Estimates from a network trained on simulations for possibly hypothetical materials (not simulated directly)

ML-DFT (PBEsol) gives Zr10Hf2Ca2C4N9 (Pm, #6) an estimated bandgap energy of 0.00 eV.